Approximate values from a learned model (not simulated directly):

When BaVSbS4O2 in P1, triclinic is calculated with ML-DFT (r2SCAN), the energy of formation is -1.52 eV per atom. When melt-quenched amorphous silicon strontium aluminum boron oxynitride (Si0.46Sr0.19Al0.19B0.16O0.958N0.451) is calculated with ML-r2SCAN+rVV10 (remark: a learned potential made the glass), the Young's modulus is 91 GPa. When malayaite (CaSnSiO5) is calculated with ML-r2SCANh, the electronic permittivity is 3.10. We ran ML-DFT (r2SCAN) on YZrTaO6 in Pna21, orthorhombic (temperature: 300) and found that its mean lattice thermal conductivity with one isotope of each element at 300 K by the Boltzmann equation in r2SCAN is 6.2 W/(m K). We ran an ML model of a dielectric-dependent hybrid + spin-orbit coupling on the junction between KNbO3 and SrHf0.25Sn0.75O3, coherently strained to (001)-oriented Ba0.5Ca0.5HfO3 (remark: this method failed a lab check) and found that its electron barrier from the first layer into the second is 1.69 eV. We ran ML-DFT (r2SCAN) on RhIr2Ga6 in P-3m1, trigonal and found that its shear modulus is 29.5 GPa. We ran ML-DFT (r2SCAN) on Ba3Ta4TiB2N9 (103) in I-4, tetragonal and found that its surface energy is 1.01 J/m². We ran ML-DFT (r2SCAN) on AuAl2 on InAlP2(001) and found that its interface energy is 0.81 J/m². When Sc3Te2OsRuS6 in Cm, monoclinic is calculated with ML-DFT (r2SCAN), the resistivity at 300 K is 126 μΩ cm. When tin incorporated on the indium sublattice in InGa3As4 in P-43m, cubic is calculated with ML-r2SCAN+rVV10 with HSE06 band edges (remark: further charges may be stable), the transition level above valence band (+1/0) is 1.01 eV. When the a-AlTaO4–ML WS2 interface is calculated with ML-r2SCAN with hybrid band edges (remark: a learned potential made the glass; this method failed a lab check), the electron barrier is 1.15 eV. We ran ML-r2SCAN+rVV10 on BaBiAs in P4mm, tetragonal and found that its energy of formation is -0.85 eV per atom. We ran ML-r2SCAN+rVV10 on WB(112) (α-MoB type) with a Mg(0001) overlayer (remark: this method failed a lab check) and found that its work of separation is 2.36 J/m². When Ba2Cu5Mo2RuO12 in P-4, tetragonal is calculated with ML-DFT (r2SCAN), the energy of formation is -1.62 eV per atom. When amorphous Ge60As16Se24 is calculated with ML-DFT (r2SCAN) (remark: a learned potential made the glass), the static dielectric constant is 21.5. When Na3Mg2SbO6 in C2/m, monoclinic is calculated with ML-DFT (r2SCAN) (remark: without LO-TO splitting), the top optical phonon is 621 cm⁻¹. When MgAs4(101) with a Te(10-10) overlayer is calculated with ML-r2SCAN+rVV10 with HSE06 band edges, the valence offset (film less substrate) is 0.46 eV. When CuGeO3 in C2/m, monoclinic is calculated with ML-r2SCAN and r2SCAN+rVV10, the electronic permittivity is 4.06. When Cu7NiH12Cl4O12 in P-4m2, tetragonal is calculated with ML-hybrid DFT (HSE06), the predicted band gap is 3.37 eV. When PbBeO3 in Amm2, orthorhombic is calculated with ML-HSE06 with spin-orbit coupling where it matters, averaged at 300 K, the mean hole mass in HSE06 is 1.58 mₑ. We ran ML-r2SCAN+D3 on melt-quenched amorphous Se0.63Ge0.24Si0.13 (remark: a learned potential made the glass) and found that its formation energy is -0.25 eV/atom. When nitrogen incorporated on the oxygen sublattice in Ca11Al14O32 in C2, monoclinic is calculated with ML-hybrid DFT (HSE06) (remark: further charges may be stable), the transition level above valence band (0/-1) is 2.42 eV. When MgGeO3(11-1) with an InSe(0001) [P-6m2] overlayer is calculated with ML-r2SCAN+rVV10 with HSE06 band edges, the valence offset (film less substrate) is 2.12 eV. We ran ML-DFT (r2SCAN) on La3Bi5O8Br8 in Cmm2, orthorhombic and found that its electronic permittivity by r2SCAN is 5.14. We ran ML-HSE06 + spin-orbit coupling on the junction between InAlAs (25% In) and InAsSb (18.75% Sb), coherently strained to (001)-oriented InAs (remark: this method failed a lab check) and found that its electron barrier from the first layer into the second is -0.88 eV. We ran ML-r2SCAN with HSE06 band edges on the ScAg/SiGe(110) interface (remark: this method failed a lab check) and found that its electron barrier is 0.48 eV. We ran ML-r2SCAN+rVV10 on melt-quenched amorphous Zn0.62Bi0.21Sn0.17Ox (remark: a learned potential made the glass) and found that its density is 6.71 g/cm³. When Mg3Ag3In2Ga in P-62m, hexagonal is calculated with ML-DFT (r2SCAN), the plasma frequency is 5.86 eV. When Ca2ZrTiRu2O12 in P-3 is calculated with ML-DFT-PBEsol, the energy of formation is -2.19 eV per atom. We ran ML-DFT (r2SCAN) on a-Al2O3 with a crystalline Ru3Al overlayer, with 4.5 interfacial O atoms per nm² (remark: a learned potential made the glass; this method failed a lab check) and found that its effective work function is 5.05 eV. When AgW5N6 (001) in I4/mmm, tetragonal is calculated with ML-RPBE, the adsorption energy of C by RPBE is 2.82 eV. We ran ML-DFT (r2SCAN) on Hf12Ag18Sn5Au5 in Pmm2, orthorhombic and found that its shear modulus is 46.5 GPa.